Estimated by a model fitted to DFT

Within ML-predicted DFT-HSE06, the silicon-sodium pair (Si_Hf–Naᵢ) in monoclinic hafnium(IV) oxide is found to have a complex binding energy for Si_Hf′ + Naᵢ• → (Si_Hf-Naᵢ)× (energy released on pairing) of 1.07 eV.